formula & method & remark & Φ$_m$,eff [eV] \\
\hline
Hf$_3$Mn on top of a-HfSiO$_4$ & ML-r2SCAN & a learned potential made the glass; this method failed a lab check & 3.91 \\
Re3Fe on amorphous ZrO2 & ML-r2SCAN & a learned potential made the glass; this method failed a lab check & 4.28 \\
W$_3$V on top of a-Al$_2$O$_3$, with 7 interfacial O atoms per nm² & ML-r2SCAN & a learned potential made the glass; this method failed a lab check & 4.79 \\
Tc$_3$W on top of a-Al$_2$O$_3$ & ML-r2SCAN & a learned potential made the glass; this method failed a lab check & 4.17 \\
In$_3$Ti on top of a-SiO$_2$ & ML-r2SCAN & a learned potential made the glass; this method failed a lab check & 4.14 \\
Pb$_3$Pt on top of a-ZrO$_2$ & ML-r2SCAN & a learned potential made the glass; this method failed a lab check & 4.13 \\
crystalline PtW on top of a-HfO$_2$ & ML-r2SCAN & a learned potential made the glass; this method failed a lab check & 4.50 \\
YTi on top of a-Al$_2$O$_3$ & ML-r2SCAN & a learned potential made the glass; this method failed a lab check & 3.37 \\
crystalline Nb$_3$TiN$_4$ on top of a-Al$_2$O$_3$ & ML-r2SCAN & a learned potential made the glass; this method failed a lab check & 3.77 \\
crystalline AlC on top of a-HfSiO$_4$ & ML-r2SCAN & a learned potential made the glass; this method failed a lab check & 3.91 \\
Zr3Mn on amorphous SiO2 & ML-r2SCAN & a learned potential made the glass; this method failed a lab check & 3.61 \\
crystalline AgZr on top of a-HfSiO$_4$ & ML-r2SCAN & a learned potential made the glass; this method failed a lab check & 3.92 \\
Ca$_3$Ir on top of a-ZrO$_2$ & ML-r2SCAN & a learned potential made the glass; this method failed a lab check & 3.56 \\
crystalline Ru$_3$Pt on top of a-HfO$_2$ & ML-r2SCAN & a learned potential made the glass; this method failed a lab check & 4.78 \\
Zn$_3$Cd on top of a-Al$_2$O$_3$ & ML-r2SCAN & a learned potential made the glass; this method failed a lab check & 3.79 \\
NbPt on top of a-HfO$_2$, with 4.5 interfacial O atoms per nm² & ML-r2SCAN & a learned potential made the glass; this method failed a lab check & 4.43 \\
crystalline PtCdC2 on amorphous HfO2 & ML-r2SCAN & a learned potential made the glass; this method failed a lab check & 4.26 \\
crystalline W3Mg on amorphous ZrO2 with 2 O/nm² between them & ML-r2SCAN & a learned potential made the glass; this method failed a lab check & 3.84 \\
Pb3Mo on amorphous Al2O3 & ML-r2SCAN & a learned potential made the glass; this method failed a lab check & 4.10 \\
crystalline Ag$_3$Nb on top of a-HfO$_2$, with 4.5 interfacial O atoms per nm² & ML-r2SCAN & a learned potential made the glass; this method failed a lab check & 4.55 \\
HfTl on amorphous SiO2 & ML-r2SCAN & a learned potential made the glass; this method failed a lab check & 3.99 \\
Ti3Sb on amorphous HfO2 with 4.5 O/nm² between them & ML-r2SCAN & a learned potential made the glass; this method failed a lab check & 3.66 \\
crystalline MoNb on top of a-HfSiO$_4$, with 7 interfacial O atoms per nm² & ML-r2SCAN & a learned potential made the glass; this method failed a lab check & 4.60 \\
Cr3Re on amorphous ZrO2 & ML-r2SCAN & a learned potential made the glass; this method failed a lab check & 4.13 \\